compound & space group & theory & energy of formation [eV per atom] \\
\hline
BaCu$_2$O$_6$ & P6$_3$/mcm & ML-HSE06 hybrid DFT & -0.70 \\
Ti$_3$Cu$_3$N & Fd-3m & ML-r2SCAN meta-GGA & -0.70 \\